crystal & space group & functional & estimated band gap [eV] \\
\hline
monoclinic Ba$_2$As$_2$S$_5$ & P2$_1$ & ML-GW (G₀W₀@HSE06) & 2.87 \\
8H hexagonal perovskite Ba$_2$CrTaO$_6$ & - & ML-HSE & 3.86 \\
AgYSe2 & Ibam & ML-HSE & 1.70 \\
monoclinic Ba$_2$Au$_2$Te$_2$S & C2/m & ML-HSE & 1.25 \\